Approximate values: calculated results with some random noise added.

According to approximate HSE06, the (0/+1) defect level below the bottom of the conduction band for an In substitutional on Sn (In_Sn) in rutile tin dioxide (P42/mnm, #136) equals about 2.73 eV.
Our approximate HSE06 estimate of the (+4/+6) defect level below the bottom of the conduction band for the C-Zr pair (C_O–Zr_Hf) in o-hafnia (Pca21, #29) (remark: C_O–Zr_Hf(+6) has rearranged away from the named sites; the host may rearrange around C_O–Zr_Hf(+6); C_O–Zr_Hf(+6) may not be converged; the host may rearrange around C_O–Zr_Hf(+4); C_O–Zr_Hf(+4) may not be converged) is 3.93 eV.
Entry for Al on Hf's site in HfO2 (Pca21): approximate HSE06 (-1/0) defect level below the bottom of the conduction band = about 5.1 eV.
Going by approximate HSE06, the (-2/-1) defect level below the bottom of the conduction band for the N-vacancy pair (N_O–V_O) in cubic yttria should be -0.1 eV.
For the Ca-Mg pair (Ca_Ga–Mg_Ga) in beta-gallium(III) oxide (remark: the host may rearrange around Ca_Ga–Mg_Ga(+1)), the approximate HSE06 (0/+1) defect level below the bottom of the conduction band is 3.46 eV.
The (-3/-2) defect level below the bottom of the conduction band that approximate HSE06 assigns to Lu on Hf's site next to Ti on Hf's site in monoclinic HfO2 (P21/c) is about -0.55 eV.
Q: What is the approximate HSE06 (-1/0) defect level below the bottom of the conduction band for Al on Ga's site next to C on O's site in beta-Ga2O3 (C2/m)? A: 0.47 eV.
Estimated (-1/0) defect level below the bottom of the conduction band for the B-O pair (B_C–O_C) in 4H-silicon carbide (P63mc, #186) (approximate HSE06): about 0.25 eV.
The approximate HSE06 number for the (-1/0) defect level below the bottom of the conduction band of the N-Zr pair (N_O–Zr_Si) in alpha-quartz silica is 4.3 eV.
For a vacancy of La next to a vacancy of O in hexagonal La2O3 (P-3m1), the (-3/-2) defect level below the bottom of the conduction band expected from approximate HSE06 is about 0.2 eV.
What does approximate HSE06 give for the (-1/0) defect level below the bottom of the conduction band of In on Hf's site next to Zr on Hf's site in monoclinic HfO2 (P21/c)? 5.77 eV.
